{"compound": "ZrIr4Zn2Al", "space_group": "#123", "method": "ML-DFT-r2SCAN", "imaginary dielectric function ε2 (interband only) at 2 eV": 18.4}
{"compound": "Pt2GaSi", "space_group": "Pmn21", "method": "ML-DFT-r2SCAN", "imaginary dielectric function ε2 (interband only) at 2 eV": 16.1}
{"compound": "Sr4CaZn9", "space_group": "#16", "method": "ML-DFT-r2SCAN", "imaginary dielectric function ε2 (interband only) at 2 eV": 11.2}
{"compound": "Ba4CuV3O12", "space_group": "#229", "method": "ML-DFT-r2SCAN", "imaginary dielectric function ε2 (interband only) at 2 eV": 3.67}
{"compound": "Cu12GeSi3", "space_group": "#123", "method": "ML-DFT-r2SCAN", "imaginary dielectric function ε2 (interband only) at 2 eV": 6.50}
{"compound": "Ba2Mg4AgIn3", "space_group": "#115", "method": "ML-DFT-r2SCAN", "imaginary dielectric function ε2 (interband only) at 2 eV": 11.7}
{"compound": "Pd2CoNi", "space_group": "#225", "method": "ML-DFT-r2SCAN", "imaginary dielectric function ε2 (interband only) at 2 eV": 20.3}
{"compound": "CuEuMn2O5", "space_group": "P4/mmm", "method": "ML-r²SCAN+U", "imaginary dielectric function ε2 (interband only) at 2 eV": 1.11}